Neural-network predictions for known or invented materials (not calculations):

When the TaSe2–single-layer ZrSe2 interface is calculated with ML-r²SCAN+rVV10 with HSE06 band edges (remark: this method failed a lab check), the electron injection barrier is 0.64 eV. When the (1 0 1) tetragonal yttrium indium nitride Y7InN7 surface (space group P4/nmm) is calculated with an ML model of the study of adsorption in HSE06 (starting from r²SCAN's structures), the hydrogen adsorption energy calculated with the HSE06 hybrid functional is -0.92 eV. When a-SiO2/(Rb,Y)O_x/a-HfO2 (Rb:Y = 50:50 in the interlayer) is calculated with ML-r²SCAN (remark: a learned potential made the glass; this method failed a lab check; the HfO2 is largely crystalline), the ΔV_th is -1.264 V. We ran ML-r²SCAN on Cd dissolved in Cu at 800 K and found that its free energy of solute segregation to grain boundaries is -0.49 eV. We ran ML-r²SCAN+rVV10 on non-crystalline Te45Ge21As20Se14 (remark: a learned potential made the glass) and found that its Young's modulus is 20.0 GPa. We ran ML-r²SCAN+rVV10 on the (010) surface of CsBiO4 (space group Pbcn) and found that its ionization potential is 5.34 eV. When cubic aluminum niobium oxide AlNb3O9 (space group P-43m) is calculated with ML-r²SCAN+U+rVV10, the K_0 is 58 GPa. We ran ML-r²SCAN on rhombohedral copper ruthenium fluoride CuRuF6 (space group R-3) and found that its electron effective mass is 5.4 m0. When a F-on-O substitution in monoclinic strontium platinum tin oxide Sr16PtSn7O32 (space group P2/m) is calculated with ML-HSE (remark: further charges may be stable), the charge-state transition level (+/0) referenced to the VBM is 2.54 eV. We ran ML-HSE on monoclinic C2H8N5O3V (space group P21/c) and found that its estimated band-gap energy is 4.05 eV. When a Sb-on-Sn substitution in orthorhombic Sn3GeO8 (space group Immm) is calculated with an ML model of the study of a defect (r²SCAN, against HSE06's band edges) (remark: further charges may be stable), the E_form (mid-gap Fermi level, growth conditions favoring the defect) is -1.53 eV. We ran ML-r²SCAN on monoclinic Cu4RuAu intermetallic (space group C2/m) and found that its estimated band-gap energy is 0.00 eV. When the (0001) trigonal thallium yttrium sulfide TlYS2 surface (space group P-3m1) (from the bulk band edges) is calculated with ML-HSE, the ionization potential is 4.16 eV. When the (0 1 1) orthorhombic titanium bismuth oxide TiBi4O8 surface (space group Pnma) is calculated with ML-r²SCAN, the ionization potential is 5.30 eV. When amorphous Al0.8Tm0.2Se1.5 on 4H-SiC is calculated with ML-r²SCAN with hybrid band edges (remark: a learned potential made the glass; this method failed a lab check; 4f levels left out), the conduction band discontinuity ΔE_c (positive if higher in Al0.8Tm0.2Se1.5) is 0.64 eV. When a neutral O vacancy in KNiO2 (space group Cmcm) (O-rich) is calculated with ML-r²SCAN, the formation energy is 2.62 eV. We ran ML-r²SCAN on a (1 0 3) slab of tetragonal Cu3Ag4 intermetallic (space group I4/mmm) and found that its surface energy is 1.19 J/m2. When Zn dissolved in Ag at 500 K is calculated with ML-r²SCAN, the free energy of solute segregation to grain boundaries is -0.14 eV. When a (0 0 1) slab of orthorhombic ZnMg7 intermetallic (space group Pmma) is calculated with ML-r²SCAN, the adsorption energy E_ads of H at the r2SCAN level is -0.10 eV. When O vacancy hopping in trigonal magnesium iridium oxide Mg6Ir2O9 (space group P-31m) (ion charge: -2, path: the easiest) is calculated with ML-r²SCAN on a learned potential's paths, the migration barrier E_m is 1.92 eV. We ran ML-r²SCAN on monoclinic Au8NbO4(AsO4)7 (space group C2) and found that its K_0 is 38.0 GPa. We ran ML-r²SCAN on La2AlSi (space group Ibam) and found that its estimated band-gap energy is 0.00 eV. When monoclinic Cs9Tl3Sn3I4O6F8 (space group Pc) is calculated with ML-r²SCAN, the clamped-ion permittivity ε_∞ computed with the r2SCAN functional is 3.11. When triclinic RbO3H (space group P1) is calculated with ML-HSE (remark: without LO-TO splitting), the top zone-centre optical mode is 3288 cm⁻¹.